Estimates, from a fitted model

# ML-estimated volume per atom [Å³]
KCsTeH6O6 13.10
Na0.06Ag0.94AlO2 11.40
Si2SnC5Br6O5 24.1
NaSb2F7 16.09
Nb2HoB2C 12.82
K3Si4Pt 27.2
LiTlSr2O5 14.14
K7SrC2PO8 17.91
Rb2KEuC6N6 21.7
Ni3Li4F10 (Cmce) 10.10
Cs2TeBr4I1.88Cl0.12 38.9
Na2CuGe4O10 12.51
InAgI4 39.6
NaPmPt3.88O0.12 18.03
ZnSrCl4 26.2
Pt2YGe 18.10
Cl2CuO4P4 19.22
InBaS2Cl 26.3
H8PtC4Cl2O2 11.26
AgInLa2Se5 25.9
Ti2Te4Cl2O11 15.91
CMoF3 12.74
K2V2HgBr2O12 15.83
ZrSeO (P212121) 16.78
Ga3H2NO2Rb (P-421m) 15.30
Nb3Mg5La7SrO24 12.76
HfCoF6 15.35
Ni4N3 9.38
Co12Pd2P7 11.60
Ba2Na2CoSe2O2 21.8
Y0.85Er0.15Cu0.4Te2 28.6
GdAl3Fe4O12 10.00